FeMgScTe [P4mm] | ML-r2SCAN meta-GGA | density ρ 5.08 g/cm^3
GaMn2Mo2Si6W2 [P-6m2] | ML-r2SCAN meta-GGA | density ρ 8.46 g/cm^3
I16KLi3Pb6 [P2_1/c] | ML-r2SCAN+rVV10 | density ρ 5.50 g/cm^3
Ac2N2Se [C2/c] | ML-HSE06 hybrid DFT | density ρ 8.36 g/cm^3